Approximate values: calculated results with some random noise added.

For a system consisting of Se in place of Ge or Si at the interface of Si0.75Ge0.25 on Si(001) (1.69×10¹⁴ per cm²) (remark: the alloy is an ordered stand-in), the approximate r²SCAN segregation energy (from the interior of Si0.75Ge0.25) is about 0.06 eV.
We consider interstitial chlorine at the interface of germanium grown on (110)-oriented silicon (impurity sheet density 1.59×10¹⁴ cm⁻²) (remark: another sort of site lies lower), for which the approximate r²SCAN segregation energy (from the interior of Si) is about -0.13 eV.
[approximate r²SCAN] The segregation energy (from the interior of Si) for the Si$_{0.75}$Ge$_{0.25}$/Si(110) interface containing Cu interstitials (impurity sheet density 1.19×10¹⁴ cm⁻²) (remark: the alloy is an ordered stand-in) is 0.00 eV.
Modelling the Si$_{0.75}$Ge$_{0.25}$/Si(110) interface containing Cu interstitials (impurity sheet density 0.6×10¹⁴ cm⁻²) (remark: the alloy is an ordered stand-in) with approximate r²SCAN, one finds that the segregation energy (from the interior of Si) is about -0.01 eV.
Going by approximate HSE, the segregation energy (from the interior of Si0.5Ge0.5) for C substituting for Ge or Si at the interface between Si$_{0.5}$Ge$_{0.5}$ and the Ge(001) substrate (impurity sheet density 1.55×10¹⁴ cm⁻²) (remark: the alloy is an ordered stand-in) should be -0.04 eV.
The table lists the approximate r²SCAN segregation energy (from the interior of GaAs) for Zn_Al or Zn_Ga at the AlAs/GaAs(001) interface (impurity sheet density 1.56×10¹⁴ cm⁻²) as 0.13 eV.
The short answer is that the approximate r²SCAN segregation energy (from the interior of In0.5Ga0.5P) for F as an interstitial at the interface of In0.5Al0.5P on In0.5Ga0.5P(001) (1.55×10¹⁴ per cm²) is about -0.67 eV.
The value we adopt for the approximate r²SCAN segregation energy (from the interior of Si) of magnesium substituted for germanium or silicon at the interface of Si$_{0.5}$Ge$_{0.5}$ grown on Si(110) (impurity sheet density 1.19×10¹⁴ cm⁻²) (remark: another sort of site lies lower; the alloy is an ordered stand-in) is -0.37 eV.
The entry for C in place of N at the interface of In0.25Ga0.75N on GaN(0001) (2.85×10¹⁴ per cm²) records the approximate r²SCAN segregation energy (from the interior of In0.25Ga0.75N) as 0.00 eV.
The approximate HSE data give the segregation energy (from the interior of GaSb) for S substituting for Sb at the InAs/GaSb(001) heterointerface (impurity sheet density 1.33×10¹⁴ cm⁻²) as -0.30 eV.
